Estimates, from a fitted model

Each compound, then its ML-estimated temperature of fusion [K]
OSc | 2720
AgCs2FeF6 | 943
Al4H | 760
Ca2Hf | 1222
Cmc2_1 Sr5Sc6O14 | 2168
CsF2 | 582
In2Cu3Se2 | 930
Ca3Pd | 982
K3Al2F9 | 993
HoNi2Sn | 1595
ZrF2 | 1421
Cs3Ca3Zr3Se3N5 | 1561
P2_1/c PdBr4 | 416
DyGa3C3 | 1676
I4_1/a BrCeCl4 | 496
RbBeAs | 1329
K3EuI6 | 824
AsCa3 | 1431
Fe0.93S0.99Se0.01 | 1380
SiSe (silicon monoselenide) | 1113
Pr26Ru8Ga9 | 1032
Tb2PtBi | 1872
CaNaSb | 1350
NbTe (niobium monotelluride) | 1876
TlFeReHO6 | 879
SrCa3F8 | 1548
NdBe13 | 1973
BaPdF6 | 905
H4BrC8O2F4 | 401
Cd2ErVO6 | 1487
La7Sc3Ni2O17 | 2348
Rb9Y8I27Br6 | 917